Surrogate-model predictions for known or invented materials (not simulated directly)

- CrB-type NiB(110) on tetragonal Ba2SnO4(001): ML-r2SCAN+rVV10 with HSE06 band edges (remark: this method failed a lab check) electron injection barrier 1.3 eV
- δ-NbN(100) on half-Heusler DyNiSb(100): ML-r2SCAN+rVV10 with HSE06 band edges (remark: this method failed a lab check; 4f levels left out) electron injection barrier 0.1 eV
- B20 PdGa(100) on tetragonal BaO2(001): ML-r2SCAN+rVV10 with HSE06 band edges (remark: this method failed a lab check) electron injection barrier 2.1 eV
- fcc Au(110) on triclinic In4Sn3O12(001): ML-r2SCAN+rVV10 with HSE06 band edges (remark: this method failed a lab check) electron injection barrier 0.1 eV
- kagome CoSn(10-10) on zinc-blende ZnTe(100): ML-r2SCAN+rVV10 with HSE06 band edges (remark: this method failed a lab check) electron injection barrier 1.4 eV
- fcc Au(100) on cubic antiperovskite Ca3PN(100), lattice match 3: ML-r2SCAN+rVV10 with HSE06 band edges (remark: this method failed a lab check) electron injection barrier 1.6 eV
- R-3m Pt2Te3(0001) on Pnma SrV2O6(001): ML-r2SCAN+rVV10 with HSE06 band edges (remark: this method failed a lab check) electron injection barrier 0.9 eV
- bcc Cr(100) on α-BiNbO4(010): ML-r2SCAN+rVV10 with HSE06 band edges (remark: this method failed a lab check) electron injection barrier 0.9 eV
- monoclinic NbAs2(10-1) on monoclinic SrAl4O7(001): ML-r2SCAN+rVV10 with HSE06 band edges (remark: this method failed a lab check) electron injection barrier 2.3 eV
- P63/mcm Zr5Al3C(10-10) on Fddd SrN6(113): ML-r2SCAN+rVV10 with HSE06 band edges (remark: this method failed a lab check) electron injection barrier 1.4 eV
- cubic ScS(100) on cubic LaAlO3(110): ML-r2SCAN+rVV10 with HSE06 band edges (remark: this method failed a lab check) electron injection barrier 0.3 eV
- cubic Ir(111) on α-Cr2O3(0001): ML-r2SCAN+rVV10 with HSE06 band edges (remark: this method failed a lab check) electron injection barrier 2.0 eV
- fcc Th(110) on SiO2(100) (I-42d), lattice match 2: ML-r2SCAN+rVV10 with HSE06 band edges (remark: this method failed a lab check) electron injection barrier 2.1 eV
- fcc Pt(111) on hexagonal Li3P(0001): ML-r2SCAN+rVV10 with HSE06 band edges (remark: this method failed a lab check) electron injection barrier 0.2 eV
- tetragonal Sr2Nb5O9(001) on cubic Ge(100): ML-r2SCAN+rVV10 with HSE06 band edges (remark: this method failed a lab check) electron injection barrier 0.8 eV
- orthorhombic NbB(001) on cubic BaSnO3(100): ML-r2SCAN+rVV10 with HSE06 band edges (remark: this method failed a lab check) electron injection barrier -0.6 eV